Estimates, from a fitted model

ML-estimated bulk modulus [GPa]:
Si2Ru, 200
Sr0.42Ba0.58Zn2As2O8, 67
V3Ti2CsO12, 64
Rb2MgMo3C2O12, 69
SrZnSn, 42
TlPr2, 46
La0.1Ce1.78As0.112S3, 74
Zr0.17Nb0.83, 150
Ba2OSeO3, 51
Mg13K (Fm-3c, cubic), 32
Ba2C, 20
TiNbAlO, 180
Ir5Ge4, 210
SrCo4As12, 120
NiH2Si2O4, 33
MnNb, 160
Ga2Fe3Si3O12, 170
Na3YBeF8, 52
Mn5Al3, 120
Ca0.9Zn0.1Sr2Cu3O6.1, 100
HO3, 8
PN (P63/mmc, hexagonal), 46
CsCrAs4Fe4, 51
RbCl3, 10